Source of all values: a machine-learned model estimating the named method's output, not calculations or measurements. Some random noise has been added.

Q: What is the estimated r2SCAN+rVV10 relaxed film-substrate work of separation for Cr(110)/TaN(001) (rock salt structure) with 8.7e14 atoms/cm² of F between film and substrate (remark: this method has passed no lab check, and failed one on pairs that react)? A: 1.0 J/m².
The estimated r2SCAN prediction for the interfacial work of separation of Nb(110)/BaF2(110) (fluorite type) with 9.7 B atoms per square nanometre between film and substrate (remark: not checked against measurements) is 0.5 J/m².
Density functional theory with estimated HSE06 puts the pair binding energy for neutral pair from neutral constituents (> 0 is attractive) for a molybdenum interstitial paired with a substitutional magnesium dopant in α-germanium at 1.6 eV.
For the pairing energy (neutral pair from neutral constituents, > 0 is attractive) for a missing Zr atom complexed with Fe on the Zr site (v<sub>Zr</sub>–Fe<sub>Zr</sub>) in zirconium silicate (ZrSiO<sub>4</sub>) (I4<sub>1</sub>/amd), the estimated HSE06 value is 1.14 eV.
Estimated r2SCAN puts the impurity-modified work of separation for Cd(0001) on RhSi(001) (FeSi type) with 12.8 H atoms per square nanometre trapped beneath the film (remark: not checked against measurements) at 0.3 J/m².
Applied to Co(0001) deposited over Cl at a dose of 7.9e14 cm^-2 on CeO2(111) (fluorite type) (remark: not checked against measurements), estimated r2SCAN gives the interfacial work of separation as about 0.4 J/m².
